According to ML-r2SCAN+rVV10, P6/mmm SrAg5(0001) on P63/mmc Ho(10-10) (remark: this method failed a lab check) has an ideal work of separation (W_sep) of 2.44 J/m².

According to ML-r2SCAN+rVV10, the cubic RbI(100)/X1-La2SiO5(010) interface (remark: this method failed a lab check) has an ideal work of separation (W_sep) of 0.46 J/m².

At the ML-r2SCAN+rVV10 level, P6/mmm YCo5(10-10) on P63mc GaN(10-10) (remark: this method failed a lab check) shows an ideal work of separation (W_sep) of 2.85 J/m².

According to ML-r2SCAN+rVV10, P6222 NbGe2(0001) on I41/amd BaCu2O2(001) (remark: this method failed a lab check) has an ideal work of separation (W_sep) of 1.70 J/m².

According to ML-r2SCAN+rVV10, the cubic NaBr(110)/hexagonal MnSb(10-10) interface (remark: this method failed a lab check) has an ideal work of separation (W_sep) of 0.41 J/m².

At the ML-r2SCAN+rVV10 level, the rhombohedral CdCl2(0001)/cubic PbSe(100) interface (remark: this method failed a lab check) shows an ideal work of separation (W_sep) of 0.22 J/m².

At the ML-r2SCAN+rVV10 level, the cubic ErSb(100)/orthorhombic SrSnO3(010) interface, fit 4 (remark: this method failed a lab check) shows an ideal work of separation (W_sep) of 1.94 J/m².

According to ML-r2SCAN+rVV10, the rock-salt MgO(100)/cubic TiC(100) interface (remark: this method failed a lab check) has an ideal work of separation (W_sep) of 1.21 J/m².

At the ML-r2SCAN+rVV10 level, the cubic K2Pt(110)/B2 TiRe(110) interface (remark: this method failed a lab check) shows an ideal work of separation (W_sep) of 2.22 J/m².

According to ML-r2SCAN+rVV10, the tetragonal Ba2SnO4(001)/rhombohedral CuAlO2(01-12) interface (remark: this method failed a lab check) has an ideal work of separation (W_sep) of 0.81 J/m².

At the ML-r2SCAN+rVV10 level, the trigonal La2O2Se(01-11)/rhombohedral Ga2O3(0001) interface (remark: this method failed a lab check) shows an ideal work of separation (W_sep) of 1.27 J/m².

At the ML-r2SCAN+rVV10 level, Pa-3 RuSe2(100) on P3121 Te(10-10) (remark: this method failed a lab check) shows an ideal work of separation (W_sep) of 0.72 J/m².